Compound  Method  Barrier height for holes going from Si to Lu2O3 [eV]
silicon(100)/lutetium oxide (100)  ML-r2SCAN+rVV10 with HSE06 band edges  3.3